- La2AgIn [Pmm2]: ML-r2SCAN meta-GGA cohesive energy 3.73 eV atom⁻¹